Estimates, from a fitted model

# ML-estimated energy gap [electronvolts]
Cu₂CdGeO₄ (Pmn2₁) | 1.52
NaNbN₁.₂₅O₀.₇₅ | 1.17
Cd₂GaAgSe₄ | 1.44
Cu₂MnMo₂O₈·2H₂O (P1̄) | 2.12
Rb₂ZrAg₂Te₄ | 1.73
TiCo₀.₉₅Ni₀.₀₅Bi | 0.70
AgZn₀.₀₄Cd₀.₉₆AsS₃ | 2.13
In₂AgTe₃Cl | 1.38
AlSi₂TeH₆Cl₃ | 3.97
BaY2NiS5 | 1.33
Cu₂.₀₅Mn₀.₉₈Sn₀.₉₉Se₁.₈S₂.₂ | 1.45
ZnHg₃Cl₄O₂ | 2.79
Ga₀.₉₉₈₉In₀.₀₀₁₁N | 3.33
Ba3Sn0.56Bi2.44Se8 | 0.75
AgAl₀.₉Ga₀.₁Te₂ | 2.10
GaSb₀.₅₅As₀.₄₅ | 0.77
KY2O4Cl | 4.08
SrLa2NiO5 | 2.48
Cs₄HgSe₄HO₀.₄₇₅B₀.₀₂₅ | 1.79
InGaCu₁.₈Ag₀.₂Te₄ | 1.11
GeP₂ | 1.47
KAl₂F₇ | 11.65
Mn2TeS0.98O0.02 | 2.07
Na₄MgGe₂Se₂.₄O₃.₆ | 3.27
Cd₀.₈₇Zn₀.₅S₀.₅Se₀.₁₃ | 1.32
LiZnAgTe4Sn | 0.75
Sr₂PbS₄ | 1.76
La10S14O | 2.81
CsHg₄Ga₅Se₁₂ | 1.86
GaAs₀.₉₉₇Si₀.₀₀₃ | 1.43
Sr₀.₁₀₇Ca₀.₉₆₃Ga₁.₉₄O₄ | 4.82
Gd₃C₂Cl₅ | 2.20